# Machine-learning estimates for possibly hypothetical materials

[ML-DFT-r2SCAN] (11-20) Sr3CdHfO6 surface (R-3c): ionization potential = 3.95 eV
[ML-DFT-r2SCAN] non-crystalline Fe0.71Nb0.02B0.27 (remark: a learned potential made the glass; the modulus is about 15% above a fully relaxed glass's): Young's modulus = 194 GPa
[ML-DFT-r2SCAN] Ti2Mn2SbN3 (R-3m): bulk modulus = 139 GPa
[ML-DFT-HSE06] Ca3Tc2O7 (Cmc2_1): predicted band gap = 2.97 eV
[ML-r2SCAN+rVV10 with HSE06 band edges] ScAsSe3 (P2_1/m), vanadium replacing selenium (remark: further charges may be stable): transition level above valence band (0/-1) = 0.63 eV
[ML-r2SCAN+rVV10] B0.62W0.38O2.07 glass (remark: a learned potential made the glass): Young's modulus = 34.3 GPa
[ML-r2SCAN+rVV10 with HSE06 band edges] monoclinic Te2O5(001)/cubic ScNiSb(110) junction: valence offset (film less substrate) = -2.84 eV
[ML-DFT-r2SCAN] RaYbAgS3 (Cmcm): predicted band gap = 0.04 eV
[an ML model of a dielectric-dependent hybrid with spin–orbit coupling] LaScO3–SrSnO3 heterointerface grown on BiScO3(001) (remark: this method failed a lab check): hole barrier from the first layer into the second = 0.66 eV
[ML-r2SCAN with HSE06's shift] YHfAlOxNy glass (Y:Hf:Al = 44:31:25, O:N = 50:50) (remark: a learned potential made the glass; this method failed a lab check): predicted Tauc gap = 3.46 eV
[ML-r2SCAN with HSE06 band edges] RhO2–α-Ga2O3(0001) interface (remark: this method failed a lab check): electron barrier = 2.85 eV
[ML-DFT-r2SCAN] Ta3Mo on amorphous ZrO2 (remark: a learned potential made the glass): unrelaxed work of separation = 3.56 J/m²
[ML-r2SCAN+rVV10] α-Ga(100) on orthorhombic CuTe(001) (remark: this method failed a lab check): work of separation = 0.43 J/m²
[ML-DFT-r2SCAN] (110) BiMgTaO6 surface (P4_2nm): ionization potential = 7.37 eV
[ML-DFT-r2SCAN] (100) LiCa4SiS4 surface (Pban): surface energy = 0.50 J/m²
[ML-DFT-HSE06] SrMg3SiN4 (I4_1/a), P(Si) (remark: further charges may be stable): transition level above valence band (+1/0) = 3.56 eV